Cu2GaAlTe4 in I-42m, No. 121, Li in an interstitial position (Li(i)) | ML-r2SCAN, against HSE06's band edges | deepest defect transition level, from the nearer of the VBM and CBM 0.126 eV
ordered Sn0.75Ge0.25Te in R3m, No. 160, B in an interstitial position (B(i)) | ML-r2SCAN+rVV10, against HSE06's band edges | deepest defect transition level, from the nearer of the VBM and CBM 0.108 eV